Machine-learning estimates, not calculations

| Formula | Theory | Remark | W_sep [J/m2] |
|---|---|---|---|
| cubic HfW2 (100) deposited on hexagonal GaN (11-20) | surrogate r2SCAN+rVV10 | this method failed a lab check: work of separation | 3.7 |
| hexagonal ZrB2 (10-11) deposited on cubic NiAl (110) | surrogate r2SCAN+rVV10 | - | 3.4 |